Ge5 La6 S3 Se4 Te2 (C2/m, No. 12); ML-r2SCAN+rVV10; formation energy per atom -1.63 eV atom⁻¹
Sr-Ir-Cu compound SrIrCu3 (I4mm, No. 107); ML-DFT (r2SCAN); formation energy per atom -0.03 eV atom⁻¹
Tl2InAlI4 (P2/m); ML-r2SCAN+rVV10; formation energy per atom -0.50 eV atom⁻¹
C16H18CaN (C2); ML-r2SCAN+rVV10; formation energy per atom -0.10 eV atom⁻¹
In2Te9PdSe13 (P21/c); ML-r2SCAN+rVV10; formation energy per atom -0.16 eV atom⁻¹
barium chromium germanide (Ba2Cr2Ge3) (P-42m, No. 111); ML-DFT (r2SCAN); formation energy per atom -0.37 eV atom⁻¹
cobalt gallium germanide (Co6GaGe) (P4/mmm, No. 123); ML-DFT (r2SCAN); formation energy per atom -0.06 eV atom⁻¹
manganese titanium sulfide (MnTiS3) (R-3, No. 148); ML-DFT (r2SCAN); formation energy per atom -1.32 eV atom⁻¹
Ca-Ir-Sn compound Ca2Ir2Sn (Immm, No. 71); ML-DFT (r2SCAN); formation energy per atom -0.59 eV atom⁻¹
Al2Ga4O9 (P63/mcm); ML-DFT (r2SCAN); formation energy per atom -2.45 eV atom⁻¹
zirconium indium gallium nitride (Zr4InGaN2) (P-6m2, No. 187); ML-DFT (r2SCAN); formation energy per atom -1.25 eV atom⁻¹
potassium erbium copper selenide (KEr2Cu3Se5) (Cmcm, No. 63); ML-DFT (r2SCAN); formation energy per atom -1.30 eV atom⁻¹
Pd-Bi compound PdBi3 (Pnma, No. 62); ML-r2SCAN+rVV10; formation energy per atom -0.10 eV atom⁻¹
Co8 Dy2 Fe2 Ru2 Ti1 (R-3m, No. 166); ML-DFT (r2SCAN); formation energy per atom -0.14 eV atom⁻¹
hafnium scandium nickel phosphide (Hf4Sc4NiP4) (P-3m1, No. 164); ML-DFT (r2SCAN); formation energy per atom -1.10 eV atom⁻¹
VAg6Te (P4/mmm); ML-DFT (r2SCAN); formation energy per atom 0.04 eV atom⁻¹